In place of calculations or measurements, all entries below give a machine-learned model's estimate of what the named method would yield. Some random noise has been added.

In ML-predicted r2SCAN+rVV10, the work of adhesion (energy per area to part the interface into relaxed surfaces, leaving the impurity where the energy is lower) associated with the Cu(111)/RuO2(110) (rutile structure) interface with Mn impurities at 7.7e14 cm⁻² (remark: this method has passed no lab check, and failed one on pairs that react) is about 2.5 J/m2.
Our ML-predicted r2SCAN estimate of the relaxed interfacial work of separation for the Au(111)/C40-type TaSi2(10-11) stack with 8.1 N atoms per square nanometre between the layers (remark: not checked against measurements) is about 1.1 J/m².
System: Cu(111) in contact with β-gallia-type Ga2O3(010) across an interface containing 13.1 atoms/nm² of O (remark: not checked against measurements); functional: ML-predicted r2SCAN; impurity-modified work of separation: about 0.9 J/m2.
In this work, the work of separation after relaxation for an overlayer of Ru(0001) on LiF(001) (rock salt structure) with 5.8e14 N atoms per square centimetre at the buried interface (remark: not checked against measurements) at the ML-predicted r2SCAN level is 0.1 J/m².
